Estimates for ideal, clean interfaces

We ran ML-r2SCAN+rVV10 on Pmmn CuTe(001) on R-3m KTbS2(10-11) (remark: this method failed a lab check: work of separation) and found that its ideal work of separation is 0.2 J/m².
When Im-3m Mo(110) on F-43m ZnS(111)A is calculated with ML-r2SCAN+rVV10 (remark: this method failed a lab check: work of separation), the ideal work of separation is 1.97 J/m².
When Pm-3m LaMg (100) with a Pm-3m YAg (110) overlayer is calculated with ML-r2SCAN+rVV10, the ideal work of separation is 1.59 J/m².
We ran ML-r2SCAN+rVV10 on P-1 In4Sn3O12(001) on P-3m1 Hf2N2S(0001) and found that its ideal work of separation is 1.76 J/m².
We ran ML-r2SCAN+rVV10 on P42/mmc PtS (110) with a Cmce KO (110) overlayer and found that its ideal work of separation is 1.38 J/m².
We ran ML-r2SCAN+rVV10 on F-43m NbFeSb (110) with a Fm-3m Li2S (110) overlayer and found that its ideal work of separation is 1.44 J/m².
When C2 Ni5Ge3 (100) with a Ccce AuSn4 (010) overlayer is calculated with ML-r2SCAN+rVV10, the ideal work of separation is 2.46 J/m².
When Cmcm Zr3AlN (010) with a Pm-3m NdCd (110) overlayer is calculated with ML-r2SCAN+rVV10, the ideal work of separation is 2.65 J/m².
When R-3m Sr2NBr (10-14) with a P4/mmm NbIr (100) overlayer is calculated with ML-r2SCAN+rVV10 (remark: this method failed a lab check: work of separation), the ideal work of separation is 2.05 J/m².
When Zn(0001) on C-ended Ti3AlC(111) (antiperovskite structure) is calculated with ML-r2SCAN+rVV10 (remark: this method has passed no lab check, and failed one on pairs that react), the ideal work of separation is 2.16 J/m².
We ran ML-r2SCAN+rVV10 on Imm2 SrSi6N8 (010) with a Fd-3m HfMo2 (111) overlayer (remark: this method failed a lab check: work of separation) and found that its ideal work of separation is 3.43 J/m².
When Fm-3m PmPo (100) with a Fm-3m NbN (100) overlayer is calculated with ML-r2SCAN+rVV10, the ideal work of separation is 1.61 J/m².
We ran ML-r2SCAN+rVV10 on Pnma NiSi (001) with a P63/mmc Mg (10-10) overlayer and found that its ideal work of separation is 2.3 J/m².
When P-3m1 SnS2 (0001) with a R-3m Y2C (0001) overlayer is calculated with ML-r2SCAN+rVV10 (remark: this method failed a lab check: work of separation), the ideal work of separation is 3.52 J/m².
When R-3m BaGeF6 (01-12) with a Fd-3m LiZn (110) overlayer is calculated with ML-r2SCAN+rVV10 (remark: this method failed a lab check: work of separation), the ideal work of separation is 0.86 J/m².
When Pm-3m SmRh (110) with a R-3m PtCoO2 (0001) overlayer is calculated with ML-r2SCAN+rVV10, the ideal work of separation is 5.04 J/m².
When Fm-3m Rh (110) with a Fm-3m TbAs (100) overlayer is calculated with ML-r2SCAN+rVV10, the ideal work of separation is 3.08 J/m².
When Pnnm FeSe2 (101) with a Pm-3m ScAl3 (100) overlayer is calculated with ML-r2SCAN+rVV10 (remark: this method failed a lab check: work of separation), the ideal work of separation is 2.1 J/m².
When Fd-3m LiGa (110) with a Pm-3m YAg (110) overlayer is calculated with ML-r2SCAN+rVV10, the ideal work of separation is 1.84 J/m².
When Fd-3m Ge (110) with a P-42m AgIn5Se8 (001) overlayer is calculated with ML-r2SCAN+rVV10, the ideal work of separation is 0.56 J/m².
We ran ML-r2SCAN+rVV10 on Pnma Nb2C (201) with a Fm-3m Cu (110) overlayer and found that its ideal work of separation is 3.67 J/m².
We ran ML-r2SCAN+rVV10 on K(110) on Pd2Si(0001) (Fe2P structure) (remark: this method has passed no lab check, and failed one on pairs that react) and found that its ideal work of separation is 1.26 J/m².
When Ga (010) on top of PdCoO2 (01−12) is calculated with ML-r2SCAN+rVV10 (remark: this method has passed no lab check, and failed one on pairs that react), the ideal work of separation is 2.19 J/m².
We ran ML-r2SCAN+rVV10 on P6422 TaSi2 (10-10) with an I4/mcm V5Si3 (110) overlayer and found that its ideal work of separation is 4.33 J/m².
When R-3 Y6WO12 (01-12) with a Pm-3m NbRh3 (110) overlayer is calculated with ML-r2SCAN+rVV10 (remark: this method failed a lab check: work of separation), the ideal work of separation is 2.25 J/m².
We ran ML-r2SCAN+rVV10 on I-42d AgGaSe2 (110) with an I4/mmm Mn2Au (001) overlayer (remark: this method failed a lab check: work of separation) and found that its ideal work of separation is 1.85 J/m².
When I-42d AgGaSe2 (110) with a Pm-3m SrTl (110) overlayer is calculated with ML-r2SCAN+rVV10 (remark: this method failed a lab check: work of separation), the ideal work of separation is 1.25 J/m².
We ran ML-r2SCAN+rVV10 on F-43m BAs (110) with an Im-3m Ta (110) overlayer (remark: this method failed a lab check: work of separation) and found that its ideal work of separation is 4.1 J/m².
When P63/mmc Pt2Si3 (10-10) with a P4/mmm MnPd (001) overlayer is calculated with ML-r2SCAN+rVV10, the ideal work of separation is 3.31 J/m².
When P-3m1 La2O3 (0001) with a P63/mmc CuS (0001) overlayer is calculated with ML-r2SCAN+rVV10 (remark: this method failed a lab check: work of separation), the ideal work of separation is 0.95 J/m².
We ran ML-r2SCAN+rVV10 on P3121 GaAsO4 (0001) with a P-3m1 MgBr2 (0001) overlayer and found that its ideal work of separation is 0.28 J/m².
When Pm-3m Sr3BiN (100) with a P2/c GdTaO4 (001) overlayer is calculated with ML-r2SCAN+rVV10, the ideal work of separation is 1.41 J/m².